## a-Si₀.₆Hf₀.₄O₁.₄₅N₀.₃₆/GaN
ML-r2SCAN with hybrid band edges results
remark: a learned potential made the glass; this method failed a lab check
conduction-edge offset (Si₀.₆Hf₀.₄O₁.₄₅N₀.₃₆ minus GaN): 2.65 eV